Estimates from a network trained on simulations for materials that may not exist.

CaCu4Mg (F-43m, no. 216), (331) face by ML-r2SCAN → E_vac − EF 3.39 eV
RuO2 contact to Si (001), with segregated Ca by ML-r2SCAN → interface energy -4.08 J m⁻²